{"formula": "LaNiZn2", "sg": "Cmcm", "xc": "ML-r²SCAN", "plasma frequency [eV]": 3.90}